Estimates, from a fitted model

Columns: ML-estimated refractive index; ML-estimated average atomic volume [Å³]
aluminum gallium antimonide Al0.01Ga0.99Sb is 3.93 29
sodium cadmium fluoride NaCdF3 is 1.43 13.7
P2_1/c CoTe2H5SeN2F2 is 2.12 13.9
Rb3CaC2BrO6 is 1.58 18.3
beryllium silver oxide Be3Ag4O5 (C2/c) is 2.17 11.9
Pbca Cs2MoH4O6 is 1.62 16.0
barium lithium hydride Ba2Li3H7 is 2.03 12.8
CuAs1.9V0.1O4 is 1.94 14.6
TlFeC4S5O4 is 1.97 21
(NH4)2Y2(SO4)3 is 1.62 10.2
Gd3SbO7 is 2.02 13.5
RbZr2AlP4O16 is 1.66 14.3
rubidium barium niobium oxide RbBa2Nb3O10 is 2.13 15.0
strontium praseodymium palladium oxide SrPr2PdO6 is 2.30 13.9
Ia-3d H12Al2Cd3O12 is 1.67 8.9
Ba9HfGe4O7 is 2.65 25
La3Al5O12 is 1.87 12.2
(NH4)2PbBr6 is 1.93 17.9
(OH4)2PbCl6 is 1.72 16.2
Na0.85Ag0.15CrSi2O6 is 1.79 10.7
SrLi3MnAsO7 is 1.88 11.0
BaSiS3 is 2.13 26
W0.9S0.1O3 is 2.32 13.8
AlBeHO5Ti is 1.91 9.1